# Properties predicted by machine learning for known or invented materials

With ML-r²SCAN, we obtain for tetragonal Mo2Ca2Ba in I4/mmm, tetragonal a resistivity–mean free path product along the worst axis of 58 ×10⁻¹⁶ Ω m².
With ML-r²SCAN+rVV10, we obtain for orthorhombic Y3Sn2Sb2Ru in Fmm2, orthorhombic a resistivity–mean free path product along the worst axis of 45.3 ×10⁻¹⁶ Ω m².
With ML-r²SCAN, we obtain for rhombohedral Sc2Y5Sr4 in R3c, rhombohedral a resistivity–mean free path product along the worst axis of 95 ×10⁻¹⁶ Ω m².
With ML-r²SCAN, we obtain for tetragonal Al4Ni15Nb in P4/mmm, tetragonal a resistivity–mean free path product along the worst axis of 50.1 ×10⁻¹⁶ Ω m².